Calculated results with some random noise added

| Compound | Symmetry | Case | Theory | Remark | Result |
|---|---|---|---|---|---|
| ZnGaInO₄ | No. 10 | Zn_Ga–Sn_Ga, ordered alloy structure | approximate HSE | - | E(+/0) - E_VBM -0.17 eV |
| θ-Al₂O₃ | - | Hᵢ–Hᵢ | approximate HSE | - | E(2+/0) - E_VBM 3.34 eV |
| GaP | - | Hᵢ–Mg_Ga | approximate HSE | - | association energy ((Mg_Ga-Hᵢ)²⁻ from Mg_Ga⁻ + Hᵢ⁻, positive = bound) -0.35 eV |
| ZrHfO₄ | No. 7 | Ti_Hf–N_O, ordered alloy structure | approximate HSE | - | E(2-/3-) - E_VBM 5.86 eV |
| beta-Ga₂O₃ | - | Va_O–Si_Ga | approximate HSE | - | association energy ((Si_Ga-Va_O)⁺ from Si_Ga⁺ + Va_O⁰, positive = bound) -1.3 eV |
| Si2N2O | Cmc21 | C on N's site next to a vacancy of O | approximate HSE | - | association energy ((C_N-Va_O)⁰ from C_N⁰ + Va_O⁰, positive = bound) 0.27 eV |
| MgO | - | F_O–Al_Mg | approximate HSE | - | association energy ((Al_Mg-F_O)²⁺ from Al_Mg⁺ + F_O⁺, positive = bound) -0.37 eV |
| monoclinic ZrO₂ | - | Oᵢ–Nb_Zr | approximate HSE | - | E(-/2-) - E_VBM 3.92 eV |
| 4H-SiC | No. 186 | B_Si–B_C | approximate HSE | at or just beyond a band edge in HSE06 | E(+/0) - E_VBM -0.05 eV |
| GaSb | - | Siᵢ diffusion, charge state 0 | approximate r²SCAN | - | ΔEm for 3D migration 0.75 eV |
| C | Fd-3m | Be on C's site next to Mg on C's site | approximate HSE | - | E(-/2-) - E_VBM 3.54 eV |
| CdTe | - | Va_Cd–Na_Cd | approximate HSE | - | association energy (neutral defects, positive = bound) 0.95 eV |